Estimated by a model fitted to DFT

Task: estimate the ML-r2SCAN+rVV10 result for the face-centered cubic Rh(110)/Mn5Si3-type Y5Si3(0001) interface.
Answer: work of separation (WoS) 4.39 J/m^2

Q: What does ML-r2SCAN+rVV10 give for P-3m1 MgAl2C2(10-11) on R-3m RbTbSe2(10-11)?
A: The work of separation (WoS) is 0.56 J/m^2.

Q: What does ML-r2SCAN+rVV10 give for the hexagonal Sr(0001)/body-centered cubic Mo(100) interface?
A: The work of separation (WoS) is 1.69 J/m^2.

Task: estimate the ML-r2SCAN+rVV10 result for F-43m ZnTe(110) on Pnma P2O5(100).
Answer: work of separation (WoS) 0.12 J/m^2

Task: estimate the ML-r2SCAN+rVV10 result for the CrB-type NiB(111)/C49 HfGe2(010) interface.
Answer: work of separation (WoS) 2.96 J/m^2

Task: estimate the ML-r2SCAN+rVV10 result for the cubic PdCu3(100)/CsCl-type TiTc(110) interface.
Answer: work of separation (WoS) 3.89 J/m^2

Task: estimate the ML-r2SCAN+rVV10 result for the monoclinic TaSb2(20-1)/trigonal TiSe2(0001) interface.
Answer: work of separation (WoS) 0.38 J/m^2

Q: What does ML-r2SCAN+rVV10 give for the tetragonal FeNi(100)/triclinic Mg2V2O7(010) interface (remark: this method failed a lab check: work of separation)?
A: The work of separation (WoS) is 1.88 J/m^2.

Task: estimate the ML-r2SCAN+rVV10 result for Fm-3m CaO(100) on I4122 CdAs2(100).
Answer: work of separation (WoS) 0.55 J/m^2

Task: estimate the ML-r2SCAN+rVV10 result for the zinc-blende BN(110)/defect chalcopyrite ZnAl2Te4(100) interface.
Answer: work of separation (WoS) 0.2 J/m^2

Task: estimate the ML-r2SCAN+rVV10 result for the orthorhombic Fe3Al2Si4(010)/cubic SrCl2(110) interface (remark: this method failed a lab check: work of separation).
Answer: work of separation (WoS) 0.7 J/m^2

Task: estimate the ML-r2SCAN+rVV10 result for TiAl-terminated Ti3AlC(001) covered by RuAl(110) (remark: this method has passed no lab check, and failed one on pairs that react).
Answer: interfacial cleavage energy 3.93 J/m^2

Q: What does ML-r2SCAN+rVV10 give for P-6m2 NbN(10-11) on R-3 Mo3Te4(11-20)?
A: The work of separation (WoS) is 1.69 J/m^2.

Q: What does ML-r2SCAN+rVV10 give for the tetragonal TiAl3(001)/tetragonal FePd(101) interface?
A: The work of separation (WoS) is 3.73 J/m^2.

Task: estimate the ML-r2SCAN+rVV10 result for P4/mmm CoPt(001) on P63/mmc Ta2GaC(0001).
Answer: work of separation (WoS) 6.04 J/m^2

Q: What does ML-r2SCAN+rVV10 give for the cubic SrO(100)/tetragonal PrOI(001) interface?
A: The work of separation (WoS) is 0.21 J/m^2.

Task: estimate the ML-r2SCAN+rVV10 result for the orthorhombic PtSi(100)/tetragonal InGaAs2(100) [zincblende (110)] interface (remark: this method failed a lab check: work of separation).
Answer: work of separation (WoS) 1.9 J/m^2

Q: What does ML-r2SCAN+rVV10 give for the orthorhombic BaZnF4(110)/trigonal Sm2O2Se(01-11) interface?
A: The work of separation (WoS) is 1.02 J/m^2.

Task: estimate the ML-r2SCAN+rVV10 result for VC(110) covered by V(110) (remark: this method has passed no lab check, and failed one on pairs that react).
Answer: interfacial cleavage energy 6.19 J/m^2

Task: estimate the ML-r2SCAN+rVV10 result for C2/m NbTe2(10-1) on Fm-3m SrO(100) (remark: this method failed a lab check: work of separation).
Answer: work of separation (WoS) 0.4 J/m^2

Task: estimate the ML-r2SCAN+rVV10 result for Cmcm HfGe2(021) on Fm-3m K2Te(110) (remark: this method failed a lab check: work of separation).
Answer: work of separation (WoS) 0.56 J/m^2

Q: What does ML-r2SCAN+rVV10 give for the hexagonal C(0001)/hexagonal TiSe(10-10) interface?
A: The work of separation (WoS) is 0.32 J/m^2.

Q: What does ML-r2SCAN+rVV10 give for the cubic ThN(111)/cubic BP(111)B interface (remark: this method failed a lab check: work of separation)?
A: The work of separation (WoS) is 3.04 J/m^2.

Q: What does ML-r2SCAN+rVV10 give for the cubic AlAs(110)/tetragonal AgIn5Se8(001) interface?
A: The work of separation (WoS) is 0.27 J/m^2.

Q: What does ML-r2SCAN+rVV10 give for PtSi(111) covered by Cu(001) (remark: this method has passed no lab check, and failed one on pairs that react)?
A: The interfacial cleavage energy is 2.94 J/m^2.

Q: What does ML-r2SCAN+rVV10 give for the rhombohedral LaAlO3(01-12)/rhombohedral KLaO2(10-14) interface?
A: The work of separation (WoS) is 1.04 J/m^2.

Q: What does ML-r2SCAN+rVV10 give for the full-Heusler Co2FeAl(110)/tetragonal Y2BiO2(103) interface?
A: The work of separation (WoS) is 1.84 J/m^2.

Q: What does ML-r2SCAN+rVV10 give for the tetragonal BaWO4(001)/tetragonal AlGaAs2(001) [zincblende (100)] interface?
A: The work of separation (WoS) is 0.74 J/m^2.

Task: estimate the ML-r2SCAN+rVV10 result for the hexagonal NiSb(0001)/tetragonal CuAu(110) interface.
Answer: work of separation (WoS) 2.85 J/m^2

Q: What does ML-r2SCAN+rVV10 give for the cubic CuCl(110)/cubic K2PtCl6(110) interface?
A: The work of separation (WoS) is 0.23 J/m^2.

Q: What does ML-r2SCAN+rVV10 give for Im-3m Ta(100) on Pm-3m TiIr3(110)?
A: The work of separation (WoS) is 6.01 J/m^2.

Q: What does ML-r2SCAN+rVV10 give for the fcc Cu(100)/β-Zr2N2S(0001) interface (remark: this method failed a lab check: work of separation)?
A: The work of separation (WoS) is 1.75 J/m^2.